Estimates, from a fitted model

Columns: ML-estimated average atomic volume [Å³ per atom]; ML-estimated θ_D [K]
Rb₄BiW₂Cl₃O₂₀ | 16.48, 208
TiN2Ga4 | 13.64, 422
Cs₅Eu₃AgSbCl₁₅ | 33.5, 155
AsCoF₈ | 13.27, 239
SmH5C4SBr2O7 | 13.61, 247
NaFe₁.₉V₀.₁PO₁₂S₂ | 12.16, 475
HfAl₀.₂In₀.₈ (Cmcm) | 21.1, 257
MoS₂O₉ | 13.83, 279
Tm₀.₀₅Y₀.₉₅C₂ | 13.94, 362
Ti₂P₂O₇ | 12.53, 463
Cu7K3S6Sr | 19.83, 267
PH₃C₃NCl₂ | 15.07, 209
Sn15Ir3N14 | 15.63, 357
Cs₂Yb₂Bi₅IO₁₁ | 20.1, 205
RbC₄O₃N₂H₄Bi | 13.41, 212
Ba₂Mg₂As₄Ru₂O | 21.3, 257